The numbers that follow are not calculations or measurements: all are machine-learned estimates of what the specified method would give. Some random noise has been added.

Method: ML-estimated HSE06; property: binding energy (drop in energy from two distant neutral defects to one neutral pair); structure: silicon containing Mn at an interstitial site and a single O atom replacing Si as nearest neighbours; value: 1.9 eV.
For one Na atom in an interstitial position attached to the vacancy-dopant cluster MgV in Ge (Fd-3m), the ML-estimated HSE06 trapping energy (energy released when the neutral cluster binds one more neutral interstitial) is about 1.6 eV.
If ML-estimated HSE06 is used for the Bi-on-O substitution with the Ba-on-Ga substitution as its nearest neighbour in Ga2O3 (C2/m) (remark: all defects neutral), the resulting defect-pair binding energy is 1.23 eV.
ML-estimated r2SCAN+rVV10 | a film of Pd(111) on tugarinovite-type MoO2(-101) with a sheet density of 1.2e15 Cl atoms per cm² at the interface (remark: this method has passed no lab check, and failed one on pairs that react) | work of adhesion (energy per area to part the interface into relaxed surfaces, leaving the impurity where the energy is lower) | 1.8 J/m2
The entry for the nearest-neighbour configuration of Co on the C sublattice and a single Sn atom replacing C in C (Fd-3m) records the ML-estimated HSE06 pair binding energy (neutral charge states, negative if unbound) as 1.82 eV.
Property: dopant segregation energy (best interface site relative to the semiconductor interior, negative if the interface is preferred); system: amorphous SiO2 on SiGe3(001) with S at a site normally held by Si at the interface (remark: an idealized interface; a learned potential made the glass); ML-estimated r2SCAN value: -1.7 eV.
With the ML-estimated r2SCAN functional, the segregation energy (negative when the best interface site is more stable than a site inside the semiconductor) for a substitutional Zn atom sitting between the Y3Ge5 (AlB2 type with ordered vacancies) film and the Si(111) surface (remark: an idealized interface) works out to -1.5 eV.
If ML-estimated r2SCAN is used for an interface between Pt2Si (ThH2 type) and Si(111) containing Zn at a site normally held by Si (remark: an idealized interface), the resulting dopant segregation energy is -0.69 eV.
In ML-estimated HSE06, the association energy (energy released on pairing, with all species neutral) associated with the nearest-neighbour configuration of interstitial H and substitutional Pd in Ge (Fd-3m) is 1.92 eV.
ML-estimated r2SCAN+rVV10 | Ag(001) on fluorite-type CaF2(111) with 1.0e15 atoms/cm² of B trapped beneath the film (remark: this method failed a lab check: a work of adhesion's change between two substrates) | work of separation after relaxation | 0.50 J/m²
In ML-estimated HSE06, the pairwise binding energy associated with a pair of adjacent defects in silicon comprising the Li interstitial and interstitial Na (remark: all defects neutral) is 0.6 eV.
